# Output of a DFT surrogate (not calculations)

Nb15ZnSi16 (Cmm2)
functional: ML-r²SCAN
electronic density of states at the Fermi level N(E_F): 0.37 per eV per atom